About these data: all values are estimated by a machine-learned model of the named method and are neither calculated nor measured. Some random noise has been added.

In the case of one Ti atom in an interstitial position at the interface of ScNi5 on SiGe(110) (remark: an idealized interface), the best-site segregation energy from ML-predicted DFT-r2SCAN is -2.6 eV.
The entry for Se on a host lattice site at the interface between NbB2 and Si(110) (remark: an idealized interface) records the ML-predicted DFT-r2SCAN segregation energy as -2.31 eV.
The ML-predicted DFT-r2SCAN segregation energy (negative when the best interface site is more stable than a site inside the semiconductor) for an extra Zr atom between lattice sites placed at the NiGa-on-Si(111) interface (remark: an idealized interface) is -2.64 eV.
Applied to an extra N atom between lattice sites at the interface between Sb and Si(100) (remark: an idealized interface), ML-predicted DFT-r2SCAN gives the solute segregation energy (energy with the dopant at its preferred interface site less that with it in the semiconductor) as -0.9 eV.
Method: ML-predicted DFT-r2SCAN; property: segregation energy per atom (most stable interface position minus a position inside the semiconductor); structure: P substituting for Si placed at the IrO2-on-Si(100) interface (remark: an idealized interface); value: -1.1 eV.
For a system consisting of the a-SiO1.22N0.52/Si(100) interface with the Zr interstitial (remark: an idealized interface; a learned potential made the glass), the ML-predicted DFT-r2SCAN segregation energy is 0.08 eV.
The ML-predicted DFT-r2SCAN value of the segregation energy (energy change on moving the dopant from inside the semiconductor to its most stable interface site) for Ga at a site normally held by Si at the interface of Si(100) with an overlayer of MgIn (relaxed from COD 1538230) (remark: an idealized interface) is -1.1 eV.
What does ML-predicted DFT-r2SCAN give for the best-site segregation energy (interface minus semiconductor interior) of one Mn atom in an interstitial position at the interface between Zr5Ge3 and Si(111) (remark: an idealized interface)? -2.1 eV.
With exchange and correlation described by ML-predicted DFT-r2SCAN, the bulk-to-interface transfer energy (dopant energy at the best interface site minus that in the semiconductor) for a single Fe interstitial at the plane of contact between TiAl2 and Si(100) (remark: an idealized interface) is -2.1 eV.
With ML-predicted DFT-r2SCAN, the energy of segregation (dopant at the optimal interface site minus dopant in the semiconductor) for the Mn_i defect at the plane of contact between VGe2 and Si(110) (remark: an idealized interface) is -2.1 eV.
Going by ML-predicted DFT-r2SCAN, the interface segregation energy for AgZn (relaxed from COD 9008800) on Si(111) with one Nb atom in an interstitial position at the interface (remark: an idealized interface) should be -1.24 eV.
The ML-predicted DFT-r2SCAN functional places the segregation energy (minimum dopant energy over interface sites minus its energy within the semiconductor) for As on a host lattice site at the interface that Si(110) forms with Hf2Au (remark: an idealized interface) at about -1.1 eV.
ML-predicted DFT-r2SCAN | one Nb atom in an interstitial position placed at the a-Ta0.9Nb0.1O2.5-on-Si(100) interface (remark: an idealized interface; a learned potential made the glass) | dopant segregation energy | about -0.5 eV
Applied to one Sc atom in an interstitial position at the SiGe(110) face beneath a layer of Sb (remark: an idealized interface), ML-predicted DFT-r2SCAN gives the segregation energy (dopant energy at the best interface site minus that inside the semiconductor) as -2.0 eV.
Next is interstitial Ta in the interfacial region of HfGe2/Si(110) (remark: an idealized interface), where ML-predicted DFT-r2SCAN puts the segregation energy per atom (most stable interface position minus a position inside the semiconductor) at about -2.0 eV.
